Estimates, from a fitted model

ML-estimated bandgap [eV]:
In12Be6Al3N19 = 2.24
SrGe0.95Pd0.05B2O6 = 4.06
orthorhombic TiCl0.92Br0.08O (#59) = 1.98
CaSiAs2 = 1.53
LaK3Br6 = 5.19
Mo0.91Ta0.09S2 = 1.69
Mn9H10C8N12 = 3.18
In0.97Ga0.03As0.8P0.2 = 0.61
CsMg0.04W1.96O6 = 2.80
Sm2FeCrO6 = 1.91
K2Sm0.3Nd0.7P2S7 = 2.92
tetragonal InGaZnTe4 (#82) = 1.56
BeRbAs = 1.61
Ga4Pb2O9F2 = 2.69
TaTl3Te4 = 1.21
SmKSe2 = 2.95
CsZnTlF5.85Cl0.15 = 4.36
PbH22MoSe15 = 1.93
MnCoGe2O4 = 2.29
NaIn0.89Sr0.11O2 = 3.91
Ca2.03Ba0.97N2 = 2.05
ScCsSe2 = 2.38
LaSe0.2S1.8 = 2.29
MgHg3O2Cl4 = 2.89
ZrBr4 = 3.69
VSe4.85S0.15 = 0.99
KClO2F2 = 6.67
Eu4Sb3S8Cl = 1.48
Na3HoBr6 (P21/c) = 5.04
MgTb2Se4 (Fd-3m) = 2.42
CuTl3V2Se12 = 0.82
Rb2TaAgO4 = 3.27